Surrogate-model predictions

## diamond cubic Si (space group Fd-3m), Br on Si's site next to interstitial Li
ML-HSE results
remark: shallow levels aren't counted
transition level below conduction band (+1/0): 0.29 eV